Estimates, from a fitted model

# ML-estimated band gap [electronvolts]; ML-estimated elastic modulus [GPa]; ML-estimated polycrystalline bulk modulus [GPa]; ML-estimated coefficient of thermal conductivity [W/(m K)]; ML-estimated atomic volume [Å³]
Ag₃SBr₀.₅₃I₀.₄₇ 1.0 31 44 0.25 23
Ta2PtSe2S4 0.73 70 55 7.8 20
Mn0.1SiMg1.9 0.73 110 58 3.2 20
Te₀.₀₁S₀.₉₉Pb 0.39 74 53 2.0 26
Zn₀.₉₉Cd₀.₀₁SnAs₂ 0.66 80 61 5.1 25
SnAlBS₄ 2.5 52 32 1.4 21
SrAl2S4 5.0 62 42 2.3 23
NiO₀.₉₅S₀.₀₅ 3.4 220 190 17 9.3
K3Sm2Mg6Ga3Te15 1.6 34 24 0.66 32
CsTi₀.₃W₁.₇O₆ 3.3 100 75 1.4 15.5
K₅Li₆(AlO₂)₁₁ 6.8 120 90 3.7 12.1
Ag5P(Se2Cl)2 2.2 25 34 0.21 23
Ge₀.₉₆₉Ga₀.₀₂₆Mo₀.₀₀₁₃Cr₀.₀₀₃₇O₂ 4.6 130 90 16 12.3
Ba₆HfCd₆S₁₄ 2.7 63 49 0.72 26
NaPMoO₅ 1.4 110 80 4.4 12.1
Ba2ZnCoP3 0.8 90 56 1.7 23
NaCeReSeO3 1.2 100 77 2.0 16.2
NaTmP₂O₆ 6.4 90 72 2.1 13.0
BaNd₁.₆Sm₀.₄O₄ 4.6 140 110 1.4 16.9
Ba0.95Mn0.05ZrS3 1.7 90 73 1.3 24
Cs₀.₃Rb₀.₇SnI₃ (Pnma) 1.7 18 14 0.28 43
Tl3In2AgS12 1.8 36 29 0.77 25
Mg₂CdP₂ 1.8 90 61 2.8 20
Lu₀.₂Pr₀.₈VO₄ 3.3 120 120 5.4 14.3
Pb₀.₅Hg₀.₅Se 0.9 35 32 0.47 28
Al0.3In0.7As 1.1 80 64 6.6 26
ZnP0.6As1.4 1.2 90 57 3.0 22
TeP₂ 1.2 48 27 5.6 25
CPrO₃ 5.0 110 90 1.8 12.6
Al₂Cd₀.₉Hg₀.₁Se₄ 2.9 55 43 1.6 25
Cd₀.₂₆Hg₀.₇₄Te 0.13 38 42 1.1 34
NaAuCl₃.₂Br₀.₈ 2.2 15 15 0.69 27